FrHfO2F [P4/mmm], (112) surface by ML-r2SCAN+rVV10 -> surface energy 0.83 J/m²
Ti2FeCo3(11-20) surface [P6_3/mmc] by ML-r2SCAN meta-GGA -> surface energy 2.50 J/m²
Y4PdGe(110) surface [F-43m] by ML-r2SCAN meta-GGA -> surface energy 1.16 J/m²
BaBe4Ir3Ru(100) surface [I-4] by ML-r2SCAN meta-GGA -> surface energy 1.25 J/m²
LiAu3ZnSi2S7(1-10) surface [P1] by ML-r2SCAN meta-GGA -> surface energy 0.29 J/m²
RaPo(11-24) surface [P6_3/mmc] by ML-r2SCAN meta-GGA -> surface energy 0.37 J/m²
La3RuSb(121) surface [Pnma] by ML-r2SCAN+rVV10 -> surface energy 0.92 J/m²
YPS4 [P-1], (01-1) surface by ML-r2SCAN+rVV10 -> surface energy 0.19 J/m²
TlPbSbO6(0001) surface [P312] by ML-r2SCAN+rVV10 -> surface energy 1.03 J/m²
GaZr3N2 [P63/mmc], (10-11) surface by ML-GGA-PBEsol -> surface energy 1.90 J/m²
Hf4RhGa(111) surface [P4/nbm] by ML-r2SCAN meta-GGA -> surface energy 2.01 J/m²
Y8ThN6(10-14) surface [R-3] by ML-r2SCAN meta-GGA -> surface energy 1.14 J/m²